Crystal & Space group & Theory & Valence-band spin-splitting coefficient α [eV Å] \\
\hline
Na$_{12}$In$_4$Pb$_{15}$S$_{42}$ & No. 2 & ML-r2SCAN + SOC & 0.0000 \\
Cu$_2$B$_{13}$H$_8$S$_2$O$_5$ & No. 14 & ML-r2SCAN + SOC & 0.0000 \\
BaSrScFeO8 & P1, no. 1 & ML-r2SCAN + SOC & 0.0664 \\
Zr$_3$Re$_2$O$_9$ & No. 2 & ML-r2SCAN + SOC & 0.0000 \\
La$_3$BiS$_6$ & No. 36 & ML-r2SCAN + SOC & 0.0745 \\
C$_8$H$_7$ClO$_2$Rh & No. 2 & ML-r2SCAN + SOC & 0.0000 \\
K2NaSbCl6 & Fm-3m & ML-r2SCAN + SOC & 0.0000 \\
Sr3CoSe2 & Immm & ML-r2SCAN + SOC & 0.0000 \\
Na9Sb3WO12 & P21 & ML-r2SCAN + SOC & 0.0696 \\
Cs$_2$Bi$_3$O(PO$_4$)$_3$ & No. 2 & ML-r2SCAN + SOC & 0.0000 \\
Fr3Y3HfS8 & R-3m & ML-r2SCAN + SOC & 0.0000 \\
SrCa$_2$V$_2$O$_6$F$_2$ & No. 148 & ML-r2SCAN + SOC & 0.0000 \\
AgPtFeO4 & Imma & ML-r2SCAN + SOC & 0.0000 \\
CsRbKSb & No. 164 & ML-r2SCAN + SOC & 0.0000 \\
(N$_2$H$_5$)$_2$(C$_6$O$_4$F$_2$) & No. 14 & ML-r2SCAN + SOC & 0.0000 \\
Ba$_3$Al$_2$As$_4$ & No. 62 & ML-r2SCAN + SOC & 0.0000 \\
CuAsF$_6$ & No. 12 & ML-r2SCAN + SOC & 0.0000 \\
Mg$_2$SiBiAs & No. 11 & ML-r2SCAN + SOC & 0.0000 \\
TiAgPdPtO$_6$ & No. 12 & ML-r2SCAN + SOC & 0.0000 \\
KLu2TlZn4F12 & P4/mmm & ML-r2SCAN + SOC & 0.0000 \\
AgSbO(SO$_3$)$_2$ & No. 63 & ML-r2SCAN + SOC & 0.0000 \\
ThMnH6 & R-3m & ML-r2SCAN + SOC & 0.0000 \\
GeNbO3F & P21/c & ML-r2SCAN + SOC & 0.0000 \\
Ba$_2$HgAsP & No. 36 & ML-r2SCAN + SOC & 0.2729 \\